Machine-learning estimates, not calculations

Calculations on a film of iridium oxide (110) on GaO₂H(100) with ML-r2SCAN+rVV10 (remark: this method failed a lab check: work of separation) yield a work per unit area to separate the interface into two free surfaces of 1.1 J m-2.